Estimates, from a fitted model

For each compound: ML-estimated band gap [eV]; ML-estimated ion-clamped dielectric constant; ML-estimated bulk modulus K [GPa]
Sb₂S₂.₄Te₀.₆ 1.22, 16.0, 28.5
Si0.92Ge0.08O2 7.89, 2.39, 44.7
GeO₁.₉S₀.₁ 4.66, 3.05, 58
KY2CuSe4 1.70, 6.1, 49.7
Al₀.₉₇B₀.₀₃N 6.02, 4.20, 216
TcCs₂I₆ 1.40, 4.80, 11.7
EuTa₂.₉₂Nb₀.₀₈O₉ 3.38, 4.86, 175
Ba3NdInO6 3.82, 4.10, 96
HfCsPO₅ 5.99, 3.00, 83
Sn0.58Sb1.42Te4Pb [R-3m] 0.31, 40.0, 36.0
VKSeO₆ 2.43, 3.41, 37.4
Zn₄B₅.₉₇Lu₀.₀₃O₁₃ 5.85, 2.90, 194
Zn₀.₅₆S₀.₅₅Ga₀.₄₄P₀.₄₅ 2.54, 6.9, 78
SrZn0.06Cu0.94SeF 2.75, 5.0, 69
Pb₃Na₂C₃O₉F₂ 4.33, 3.47, 57
Bi₁.₆In₀.₄Se₃ [R-3m, #166] 0.53, 18.5, 46.1
CuGdOSe 2.56, 7.3, 90
PbK₂Br₄ 3.32, 3.53, 13.7
La₂Ga₀.₃₃Te₂SbS₃ 1.07, 9.9, 47.5
Na₀.₂₅K₀.₇₅NH₂ 3.38, 2.42, 18.6
Mg₃LaCs₉B₃P₉ 1.83, 5.2, 19.2
RbScSe1.8S0.2O6 [P63mc] 5.07, 3.04, 35.2
Pr₁.₅Nd₀.₅O₃ [Ia-3, #206] 4.33, 3.95, 126
Sr₀.₉Ca₀.₁ZrO₃ 5.50, 4.10, 154
Cr₃Mn₂Rb₂O₁₂ 1.16, 4.24, 30.0
HgNaP 0.48, 11.8, 40.5
Cs₁.₉₆Rb₀.₀₄In₂Cl₆ 2.92, 3.39, 21.3
Pb₀.₉₁Sn₀.₀₉Se 0.12, 24.4, 52
ScBaO₄ 3.99, 3.63, 96
La₄N₃O₄ 1.69, 5.8, 121
Tl₀.₉Cu₀.₁AgS₂ 1.19, 8.2, 42.9
GaCdTb₂SbO₄ 1.40, 7.1, 104